Estimates from a network trained on simulations for known or invented materials (not calculations):

ML-r2SCAN+rVV10 gives the (001) facet of tetragonal CeAsS (P4/nmm, tetragonal) a work function of 4.39 eV.
ML-r2SCAN on a learned potential's paths gives hydrogen diffusion via vacancies in monoclinic C3H4EuN4O3 (P21/c, monoclinic) (ion charge: 2, path: the easiest) an activation energy for migration of 0.83 eV.